Crystal & Space group & System & Theory & Remark & Result \\
\hline
ThMoC & R-3m & - & ML-PBEsol & - & bulk modulus 152 GPa \\
6H-SiC (0001)–Cu$_3$Se$_2$ interface & - & - & ML-r²SCAN & - & interface energy 1.52 J/m² \\
Ga$_2$PdAs & F$\bar{4}$3m & - & ML-r²SCAN & - & phonon-limited resistivity at 300 K 32.7 μΩ cm \\
Ta$_3$Ca deposited on amorphous HfSiO$_4$ & - & - & ML-r²SCAN & a learned potential made the glass & unrelaxed work of separation 2.18 J/m² \\
CaMg2As2(0001) [P-3m1]/Ag2BaSnSe4(010) [I222] heterojunction & - & - & ML-r²SCAN+rVV10 with HSE06 band edges & - & valence offset (film less substrate) 0.17 eV \\
aragonite-type praseodymium borate & - & substitutional Ti impurity at the Pr site (Ti$_{\mathrm{Pr}}$) & ML-r²SCAN with HSE06 band edges & further charges may be stable; 4f levels left out & transition level above valence band (+1/0) 3.23 eV \\
Tl$_3$Mo$_{10}$O$_{30}$ & C2/m & - & ML-r²SCAN & - & energy of formation -1.98 eV/atom \\
ThAgB$_4$ & P6/mmm & - & ML-r²SCAN & - & bulk modulus 168 GPa \\
La5Sb4As & I4/mmm & - & ML-r²SCAN+rVV10 & - & plasma frequency 0.82 eV \\
S solute in hcp Co at 600 K & - & - & ML-r²SCAN & - & free energy of segregation to grain boundaries -0.95 eV \\
VCu$_4$ZnAl$_2$(102) surface & P4/mmm & - & ML-r²SCAN & - & surface energy 1.74 J/m2 \\
Li$_5$Ga$_4$(10$\bar{1}$2) surface & P$\bar{3}$m1 & - & ML-r²SCAN & - & work function 3.49 eV \\